Surrogate-model predictions

sinoite (Si2N2O), F_O-Co_i complex; estimated HSE06; binding energy, neutral complex from neutral partners: 3.33 eV
cubic diamond (C), nearest-neighbor pair of a Te atom occupying a C site and Sb at a C site; surrogate HSE06; binding energy (positive if they attract) (between neutral defects): -0.59 eV
α-quartz SiO2, Sr in place of one Si atom next to interstitial Cu; ML-estimated HSE06; binding energy (positive if they attract) (Sr_Si(-2) + Cu_i(+1) → Sr_Si–Cu_i(-1)): 2.97 eV
hexagonal La2O3, Zr on the La sublattice paired with Cl at a site normally held by O at nearest-neighbour distance; ML-predicted HSE06; neutral complex dissociation energy: 0.97 eV
zinc-blende CdTe (F-43m), 1NN complex of one Zr atom in place of a host Cd atom with substitutional Na on the Cd site; surrogate HSE06; binding energy (positive if they attract) (Na_Cd(-1) + Zr_Cd(+2) → Na_Cd–Zr_Cd(+1)): 0.58 eV
HfO2 (Pca21), 1NN complex of the As-on-O substitution with an extra N atom between lattice sites; ML-predicted HSE06; binding energy (positive if they attract) (Fermi level at the conduction band's bottom): 0.06 eV
bixbyite Y2O3, N on O's site next to Zn on Y's site; estimated HSE06; binding energy (positive if they attract) (N_O(+4) + Zn_Y(0) → N_O–Zn_Y(+4)): 2.21 eV
wurtzite GaN, complex of phosphorus substituting for nitrogen and an extra, interstitial chlorine atom; ML-predicted HSE06; charge-conserving binding energy for P_N(0) + Cl_i(-1) → P_N–Cl_i(-1): 0.21 eV
cubic Sc2O3 (Ia-3), interstitial F next to interstitial Ni; ML-estimated HSE06; binding energy (positive if they attract) (F_i(0) + Ni_i(+3) → F_i–Ni_i(+3)): 0.33 eV
zinc-blende ZnSe (F-43m), C_Se-Ca_Zn pair; ML-estimated HSE06; binding energy (positive if they attract) (C_Se(0) + Ca_Zn(0) → C_Se–Ca_Zn(0)): 0.55 eV
periclase (MgO), complex of Ge occupying one Mg site and a single B atom replacing Mg at nearest-neighbour separation; ML-predicted HSE06; neutral binding energy: 1.77 eV
wurtzite AlN, Sn in place of one Al atom paired with a W atom occupying an Al site; surrogate HSE06; binding energy with pair and constituents neutral: 0.96 eV